Estimates for ideal, clean interfaces

formula  functional  remark  work of separation [J/m²]
Os(0001) deposited on Ni3Si(100)  surrogate r²SCAN+rVV10  -  5.78
Nb5Se4(100) deposited on orthorhombic perovskite BaTiO3(010)  surrogate r²SCAN+rVV10  this method failed a lab check: work of separation  0.54
Ni2Si(001) deposited on Bi2Ru2O7(110)  surrogate r²SCAN+rVV10  -  3.26
Pd4Se(100) deposited on SrSnO3(001)  surrogate r²SCAN+rVV10  this method failed a lab check: work of separation  1.52
Pm-3m LaB6(111) on I4/mcm Ta2Ni(211)  surrogate r²SCAN+rVV10  -  3.6
HfW2(100) deposited on NiMnSb(111)  surrogate r²SCAN+rVV10  -  4.36
Ge2Sb2Te5(0001) deposited on InSiTe3(0001)  surrogate r²SCAN+rVV10  -  0.33
Fm-3m Cs2ZrCl6(110) on R-3m RbTmO2(10-14)  surrogate r²SCAN+rVV10  -  0.33
Fd-3m Ti2C(111) on Im-3m Cs(110)  surrogate r²SCAN+rVV10  -  0.88
LaCd(110) deposited on WC(10-10)  surrogate r²SCAN+rVV10  -  3.18
Fe(110) deposited on Nb(110)  surrogate r²SCAN+rVV10  -  5.04
I-4 Zr3Te(100) on P4/mmm TiAl(101)  surrogate r²SCAN+rVV10  -  2.86
ThIr5(10-10) deposited on LuRh2(111)  surrogate r²SCAN+rVV10  -  4.38
P-31c Ti6O(10-10) on P63/mmc Ti2GaN(0001)  surrogate r²SCAN+rVV10  -  3.96
Fm-3m Au(111) on I-42m Cu2CdSnTe4(101)  surrogate r²SCAN+rVV10  this method failed a lab check: work of separation  1.17
YCu5(11-21) deposited on ErMg(111)  surrogate r²SCAN+rVV10  -  2.73